Machine-learning estimates, not calculations

| Compound | Method | Remark | Work of separation [J/m²] |
|---|---|---|---|
| CuZn(110) on W-ended WC(0001) (tungsten carbide structure) | ML-estimated r2SCAN+rVV10 | this method has passed no lab check, and failed one on pairs that react | 3.9 |